Read every value below as a machine-learned estimate of what the stated method would give, not as a calculation or measurement. Some random noise has been added.

Within ML-r2SCAN, the relaxed work of separation (cost per unit area of detaching the film, with the impurity on the more favourable face) for an overlayer of Pd(111) on wurtzite-type ZnO(10-10) with a sheet density of 3.0e14 S atoms per cm² at the buried interface (remark: not checked against measurements) comes to 0.52 J/m2.
As for the W(110)/B-ended CuAl2-type Mo2B(001) interface after the addition of B at 0.44 monolayer coverage (remark: this method has passed no lab check, and failed one on pairs that react), the work of separation after relaxation with ML-r2SCAN+rVV10 comes out at about 5.4 J/m2.
Density functional theory with ML-r2SCAN puts the segregation energy per dopant atom for an extra Fe atom between lattice sites at the junction of K and Si(111) (remark: an idealized interface) at -0.7 eV.
The value we adopt for the ML-HSE06 binding energy (cost of moving the two defects far apart, all species neutral) of the nearest-neighbour configuration of the Li_i defect and substitutional Ru on the Ge site in Ge is about 1.5 eV.
